Surrogate-model predictions for known or invented materials (not simulated directly):

At the ML-r2SCAN meta-GGA level, Ni2P2Zn in C2/m, No. 12 (remark: probably metallic, and in good metals electrons carry most of the heat) shows a minimum lattice thermal conductivity of 1.22 W/(m K).